Approximate values from a learned model for materials that may not exist

Q: What does ML-r2SCAN+rVV10 give for the (011) surface of triclinic Ag3Li2Rb2Te15Tl3 (space group P1, triclinic)?
A: The ionization energy is 4.51 eV.

Q: What does ML-DFT (r2SCAN) give for the (021) surface of BaSi3Se6 (space group Cmmm)?
A: The ionization energy is 5.54 eV.

Task: estimate the ML-DFT (r2SCAN) result for the (10-11) surface of InAlCO (space group P63mc).
Answer: ionization energy 4.66 eV

Q: What does ML-DFT (r2SCAN) give for the (10-1) surface of Sr3B2S6 (space group C2/c)?
A: The ionization energy is 4.98 eV.

Task: estimate the ML-DFT (r2SCAN) result for the (110) surface of MgAl3As3Te (space group Pmn21).
Answer: ionization energy 5.66 eV

Task: estimate the ML-DFT (r2SCAN) result for the (410) surface of orthorhombic Ag3AsO6Zn2 (space group Pnma, orthorhombic).
Answer: ionization energy 5.62 eV

Q: What does ML-DFT (r2SCAN) give for the (101) surface of BaIn2Nb2O9 (space group I4/mmm)?
A: The ionization energy is 5.96 eV.

Q: What does ML-DFT (r2SCAN) give for the (001) surface of CsZnGa8As8P (space group P4/nmm)?
A: The ionization energy is 1.51 eV.

Task: estimate the ML-DFT (r2SCAN) result for the (115) surface of tetragonal AgCuBr2 (silver copper bromide) (space group P-4m2, tetragonal).
Answer: ionization energy 5.43 eV

Task: estimate the ML-r2SCAN+rVV10 result for the (120) surface of triclinic IO6P (space group P-1, triclinic).
Answer: ionization energy 8.62 eV

Task: estimate the ML-DFT (r2SCAN) result for the (100) surface of tetragonal CdMgP4Si2 (space group I-4, tetragonal).
Answer: ionization energy 5.25 eV

Q: What does ML-DFT (r2SCAN) give for the (11-22) surface of trigonal Na2O6PtTe (space group P-31c, trigonal)?
A: The ionization energy is 5.15 eV.